Estimated by a model fitted to DFT

ML-DFT-r2SCAN predicts that H migration by the interstitial mechanism in MoS2 (P63/mmc) (bulk 2H, charge -1) has a migration barrier of 0.77 eV.
surrogate DFT-HSE06 predicts that the Sc_Ga–Si_N center in gallium nitride has a binding energy (positive means attraction) for neutral pair from neutral constituents of 0.01 eV.
estimated DFT-HSE06 gives the Br_O–Co_i center in zinc oxide a binding energy (positive means attraction) for Br_O^• + Co_i^•• ⇌ (Br_O-Co_i)^••• of -1.1 eV.
estimated DFT-HSE06 predicts that the Zr_Be–Na_i center in bromellite (beryllium oxide) (remark: shallow levels aren't counted) has an ε(+/2+) − E_v of 5.33 eV.